Machine-learning estimates, not calculations

{"compound": "α-quartz O₂Si", "space_group": "P3₂21, #154", "system": "Hf substituting for Si neighboring C at an interstitial site (Hf_{Si}–Cᵢ)", "method": "estimated hybrid DFT (HSE06)", "binding energy of the complex for Hf_{Si} (q = 0) + Cᵢ (q = -2) ⇌ (Hf_{Si}-Cᵢ) (q = -2) (positive = bound) [eV]": 1.37}
{"compound": "baddeleyite-type HfO₂", "system": "Be substituting for Hf neighboring Nb substituting for Hf (BeHf–NbHf)", "method": "ML-estimated hybrid DFT (HSE06)", "binding energy of the complex for Be_{Hf} (q = +1) + Nb_{Hf} (q = +1) ⇌ (Be_{Hf}-Nb_{Hf}) (q = +2) (positive = bound) [eV]": 0.17}
{"compound": "GaInO₄Zn", "space_group": "P2/m, #10", "system": "Al substituting for In neighboring Re substituting for In (AlIn–ReIn), ordered alloy phase", "method": "ML-hybrid DFT (HSE06)", "binding energy of the complex for neutral defects (positive = bound) [eV]": 0.03}
{"compound": "diamond cubic Si", "space_group": "Fd-3m", "system": "Ba on Si's site next to interstitial Cl", "method": "surrogate hybrid DFT (HSE06)", "binding energy of the complex for Ba_{Si} (q = +1) + Clᵢ (q = +1) ⇌ (Ba_{Si}-Clᵢ) (q = +2) (positive = bound) [eV]": 0.85}